ML-r²SCAN+rVV10 predicts that Pb(111) on PbO(001) (litharge structure) (remark: this method failed a lab check) has a work of separation of 0.33 J/m². ML-DFT (r2SCAN) gives Zr8Hf3Ge8 in Pc, monoclinic a predicted band gap E_g of 0.00 eV. ML-r²SCAN+U predicts that NbTl8Ni16Sb7O48 in R3 (at 300 K) has a κ_L (isotopically pure) of 5.8 W/(m K). ML-DFT (r2SCAN) gives PdCo2FeMn2Mg2 in F-43m, cubic a modulus of rigidity of 60 GPa. ML-r²SCAN+rVV10 predicts that the (110) surface of CsSbS2 in P21/c (from the bulk band edges) has a valence band maximum below the vacuum level of 4.33 eV. ML-r²SCAN+rVV10 predicts that Y6ZrTe5 in C2/m has an unscreened plasma frequency of 2.61 eV. ML-r²SCAN with HSE06 band edges gives a substitutional Co impurity at the Si site in Ga2ZnSiAs4 in I-42m, tetragonal (remark: further charges may be stable) an E(−/0) - E_VBM of 0.44 eV. ML-DFT (PBEsol) predicts that ZnV2O6 in Amm2 has a modulus of rigidity of 20.6 GPa. ML-hybrid DFT (HSE06) predicts that a Mg self-interstitial in MgC4O5 in P3m1, trigonal (remark: further charges may be stable) has an E(0/+) - E_VBM of 3.10 eV. ML-DFT (r2SCAN) gives a (001)-oriented surface of CsAs2Cl7 in Pnma, orthorhombic a valence band maximum below the vacuum level of 7.03 eV. ML-DFT (r2SCAN) gives Au8RhRu7Ni14Al2 in I4/mmm, tetragonal an unscreened plasma frequency of 3.70 eV. ML-DFT (r2SCAN) gives Au2Ca2Ge in C2/c, monoclinic (remark: without LO-TO splitting) a highest phonon wavenumber at q = 0 (without LO–TO splitting) of 199 1/cm. ML-DFT (r2SCAN) predicts that a (10-6)-oriented surface of Zr4N3 in C2/m, monoclinic has a workfunction of 2.84 eV. ML-HSE06+SOC gives the ZnSe/Al0.5Ga0.5As0.25P0.75 interface, (001) orientation, at the in-plane lattice constant of Si (remark: this method failed a lab check) a valence band discontinuity ΔE_v (positive if higher in ZnSe) of -0.24 eV. ML-r²SCAN+rVV10 gives Sn2NpCl8 in C2/m, monoclinic a ΔH_f of -1.61 eV per atom. ML-DFT (r2SCAN) gives glassy MgO-Al2O3-SiO2 (molar ratio 69.8:16.3:14) (remark: a learned potential made the glass) a per-atom formation energy of -2.94 eV per atom. ML-DFT (r2SCAN) gives Ba2Ge in Pnma, orthorhombic (300 K) a κ_L (isotopically pure) of 0.79 W/(m K). ML-r²SCAN+rVV10 with HSE06 band edges predicts that YRh2(110) (Fd-3m)/Ga2Se3(010) (Cc) (remark: this method failed a lab check) has an electron Schottky barrier of 0.87 eV. ML-r²SCAN+rVV10 gives MgKRbBr4 in P2_1/m, monoclinic an effective mass of a hole (m*_h) of 1.64 m₀. ML-r²SCAN+rVV10 gives Te(10-10) (P3_121) with a Cr3C2(001) (Pnma) overlayer (remark: this method failed a lab check) a work of separation of 2.52 J/m². ML-hybrid DFT (HSE06) gives Co on Ti's site in Ca2Ti3O8 in C2/m (remark: further charges may be stable) an E(−/0) - E_VBM of 1.70 eV. ML-DFT (r2SCAN) predicts that a Hf2Ni contact on InP(001) has an interfacial energy of -0.59 J/m². ML-DFT (PBEsol) predicts that GaYLa2O6 in Pnma, orthorhombic has an incompressibility of 152 GPa. ML-DFT (r2SCAN) gives the (111) surface of CaLa7Bi7TeO32 in P2 a valence band maximum below the vacuum level of 6.04 eV.